Predictions of a model fitted to DFT:

Q: What does ML-HSE06 with spin–orbit coupling give for the Ge<sub>0.03125</sub>Si<sub>0.96875</sub>/In<sub>0.0625</sub>Al<sub>0.9375</sub>As<sub>0.5625</sub>Sb<sub>0.4375</sub> heterojunction on Si<sub>0.6875</sub>Ge<sub>0.3125</sub>(001) (remark: this method failed a lab check)?
A: The VBO (first layer relative to the second layer) is -0.53 eV.

Q: What does ML-r2SCAN with hybrid band edges give for an amorphous Zr<sub>0.7</sub>La<sub>0.3</sub>O<sub>1.85</sub>/Si<sub>3</sub>Ge stack (remark: a learned potential made the glass; this method failed a lab check)?
A: The CBO (insulator relative to the semiconductor) is 1.70 eV.

Task: estimate the ML-r2SCAN result for NbH<sub>2</sub> deposited on ZnTe (001).
Answer: interface energy 1.04 J/m^2

Q: What does ML-HSE06 give for a Li interstitial (Li<sub>i</sub>) in calcium azide (Ca(N<sub>3</sub>)<sub>2</sub>) in Fddd (remark: further charges may be stable)?
A: The (+1/0) level relative to the valence band maximum is 3.88 eV.

Q: What does ML-r2SCAN with HSE06 band edges give for Al on S's site in Ge3Sb4Se9S3 in R3c (remark: further charges may be stable)?
A: The (+1/0) level relative to the valence band maximum is 1.01 eV.

Q: What does ML-r2SCAN give for the (In_Ni + Ni_In) defect complex in ZrNi<sub>6</sub>In in P4/mmm (charge: 0)?
A: The swap energy ΔE<sub>swap</sub> for two nearby atoms is 1.08 eV.

Q: What does an ML model of the study of adsorption in HSE06+D4 (starting from r2SCAN+rVV10's structures) give for a (100)-oriented surface of CaBe2Ge2-type ThNi<sub>2</sub>P<sub>2</sub>?
A: The energy of adsorption of hydrogen from D4-corrected HSE06 is -0.87 eV.

Task: estimate the ML-r2SCAN result for Lu<sub>3</sub>Ag<sub>2</sub>Bi<sub>3</sub>Te<sub>5</sub>O<sub>5</sub> in I4/mmm.
Answer: hole effective mass m<sub>h</sub>* 0.35 m_e

Q: What does ML-r2SCAN give for Sr3Au5 in Cmcm?
A: The shear modulus G is 19.8 GPa.

Q: What does ML-r2SCAN with HSE06 band edges give for a Se vacancy (VSe) in Cu<sub>2</sub>GaAlSe<sub>4</sub> in I-42m (at the chemical potential limit most favorable to the defect) (remark: further charges may be stable)?
A: The midgap formation energy is 2.21 eV.

Q: What does an ML model of a dielectric-dependent hybrid with spin–orbit coupling give for the β-Ga<sub>1.75</sub>In<sub>0.25</sub>O<sub>3</sub>/β-AlGa<sub>0.5</sub>In<sub>0.5</sub>O<sub>3</sub> heterojunction on β-Al<sub>0.5</sub>In<sub>0.5</sub>GaO<sub>3</sub>(001) (remark: this method failed a lab check)?
A: The VBO (first layer relative to the second layer) is 0.07 eV.

Q: What does ML-r2SCAN give for ScNiAl<sub>4</sub> in Cmcm?
A: The Drude plasma energy ħΩ_p is 4.25 eV.